Values estimated by a neural network:

ML-r²SCAN run on Sr10Tc5O14N5 (space group C2/m) finished: E_f = -2.1 eV per atom
ML-r2SCAN with HSE06 band edges run on Mo2C/SiGe(110) Schottky contact (remark: this method failed a lab check) finished: barrier height ΦBn = 0.6 eV
ML-r2SCAN with hybrid band edges run on 4H-SiC with an amorphous Al0.7Mg0.3O1.35 overlayer (remark: a learned potential made the glass; this method failed a lab check) finished: electron injection barrier = 0.8 eV
ML-r²SCAN run on Ti3Ca on an amorphous ZrO2 substrate (remark: a learned potential made the glass; this method failed a lab check) finished: gate electrode EWF = 3.5 eV
ML-r2SCAN+rVV10 with HSE06 band edges run on F-43m ZnSe(111)B on Fm-3m ZrO2(111) finished: band offset VBM(film) − VBM(substrate) = 2.5 eV
ML-r2SCAN+rVV10 with HSE06 band edges run on ordered GaSb0.75As0.25 (space group P-43m, #215), Sb_{i} defect (remark: further charges may be stable) finished: acceptor ionization energy (-/0) = 0.5 eV
ML-r2SCAN+rVV10 run on amorphous GeSiTeS (atomic ratio Ge:Si:Te:S = 17:13:26:44) (remark: a learned potential made the glass) finished: formation energy per atom = -0.3 eV per atom
ML-r2SCAN+rVV10 run on film of Cmcm FeAl6(100) on Pbam Bi2Al4O9(100), coincidence cell 2 (remark: this method failed a lab check) finished: separation work = 2.1 J/m²
ML-HSE06 + spin-orbit coupling run on Al0.6875Ga0.3125As/Zn0.4375Mg0.5625S0.1875Se0.8125, (110) orientation, at the in-plane lattice constant of GaAs (remark: this method failed a lab check) finished: band offset CBM(second layer) − CBM(first layer) = -0.2 eV
ML-r²SCAN run on Th3Ga3Si2Os2Ru3 (space group P4/mmm, #123) finished: elastic shear modulus = 76 GPa
ML-r²SCAN run on amorphous SiO2/HfO2 gate stack with 75% Ge–25% Pb oxide dipole layer (remark: a learned potential made the glass; this method failed a lab check; the HfO2 is largely crystalline) finished: Vt shift = -0.41 V
ML-r²SCAN run on KGe5O4Mn2 (space group P4/mmm, #123) finished: E_f = -1.1 eV per atom
ML-r²SCAN run on LiBe3Nb2N6(21-30) (space group P-3m1, #164) finished: work function Φ = 5.1 eV
ML-HSE run on SrBe2As2(112) (space group Pnma, #62), from the bulk band edges finished: ionization potential (IP) = 4.1 eV
ML-r2SCAN+rVV10 with HSE06 band edges run on F-43m BeS(110)/R-3m KLuS2(10-11) interface, coincidence cell 2 finished: band offset VBM(film) − VBM(substrate) = -0.8 eV
ML-HSE run on Ra3Er2O5Cl2 (space group I4/mmm, #139) finished: ion-clamped dielectric constant = 3.6